Estimated by a model fitted to DFT

a CuPN$_2$(100)/KCl(100) junction was studied in surrogate r2SCAN+rVV10, where its ideal work of separation equals 0.63 J m⁻².
F-43m BeTe(110) on P-43m Cu3TaS4(110) was studied in surrogate r2SCAN+rVV10, where its ideal work of separation equals 0.74 J m⁻².
Within surrogate r2SCAN+rVV10, a SnF$_3$(100)/MgCl$_2$(0001) junction is found to have an ideal work of separation of 0.15 J m⁻².
a SnO$_2$(100)/Rb$_2$O(111) junction was studied in surrogate r2SCAN+rVV10, where its ideal work of separation equals 0.77 J m⁻².
the Ca(111)/BeAl$_2$O$_4$(101) interface was studied in surrogate r2SCAN+rVV10 (remark: this method failed a lab check: a work of adhesion's change between two substrates), where its ideal work of separation equals 1.61 J m⁻².
Fd-3m HfMo2(111) on P-6m2 WN(0001) was studied in surrogate r2SCAN+rVV10, where its ideal work of separation equals 6.46 J m⁻².
a MgPdF$_6$(01$\bar{1}$2)/Bi$_2$O$_3$(010) junction was studied in surrogate r2SCAN+rVV10, where its ideal work of separation equals 0.47 J m⁻².
a TiSb$_2$(110)/CaTe(100) junction was studied in surrogate r2SCAN+rVV10 (remark: this method failed a lab check: work of separation), where its ideal work of separation equals 0.46 J m⁻².
C2/m TaTe2(20-1) on Pm-3m ZrIr3(111) was studied in surrogate r2SCAN+rVV10, where its ideal work of separation equals 1.74 J m⁻².
the W(110)/Si-terminated Mo$_3$Si(110) interface was studied in surrogate r2SCAN+rVV10 (remark: this method has passed no lab check, and failed one on pairs that react), where its ideal work of separation equals 4.35 J m⁻².
a Nb$_3$Au(100)/ZnV$_2$O$_6$(001) junction was studied in surrogate r2SCAN+rVV10 (remark: this method failed a lab check: work of separation), where its ideal work of separation equals 2.65 J m⁻².
Within surrogate r2SCAN+rVV10, a KO(010)/Ca$_4$P$_2$O(001) junction is found to have an ideal work of separation of 1.07 J m⁻².
Ce(111) on CaCO3(10−14) (calcite structure) was studied in surrogate r2SCAN+rVV10 (remark: this method failed a lab check: a work of adhesion's change between two substrates), where its ideal work of separation equals 0.93 J m⁻².
an Ag$_3$PS$_4$(010)/hexagonal Si$_3$N$_4$(0001) junction was studied in surrogate r2SCAN+rVV10, where its ideal work of separation equals 1.37 J m⁻².
Within surrogate r2SCAN+rVV10, a Pd(100)/TiAl(110) junction is found to have an ideal work of separation of 5.56 J m⁻².
a Mg(0001)/YPt$_3$(110) junction was studied in surrogate r2SCAN+rVV10, where its ideal work of separation equals 3.74 J m⁻².
Within surrogate r2SCAN+rVV10, a ThN(111)/hexagonal BN(0001) junction (remark: this method failed a lab check: work of separation) is found to have an ideal work of separation of 0.55 J m⁻².
Within surrogate r2SCAN+rVV10, an Yb(111)/NiSi$_2$(111) junction is found to have an ideal work of separation of 2.91 J m⁻².
Within surrogate r2SCAN+rVV10, I41md NbAs(001) on Pm-3n Nb3Au(100) is found to have an ideal work of separation of 4.25 J m⁻².
a cubic C(100)/AuBr(001) junction was studied in surrogate r2SCAN+rVV10, where its ideal work of separation equals 0.45 J m⁻².
P63/mmc AuSn(10-10) on Pm-3m Rb3AuO(100) was studied in surrogate r2SCAN+rVV10 (remark: this method failed a lab check: work of separation), where its ideal work of separation equals 0.84 J m⁻².
an ErMg(111)/Li(110) junction was studied in surrogate r2SCAN+rVV10, where its ideal work of separation equals 1.54 J m⁻².
Fm-3m Rh(100) on P-6m2 MoC(11-20) was studied in surrogate r2SCAN+rVV10, where its ideal work of separation equals 4.92 J m⁻².
a Mo(110)/ZrSi(001) junction was studied in surrogate r2SCAN+rVV10, where its ideal work of separation equals 4.01 J m⁻².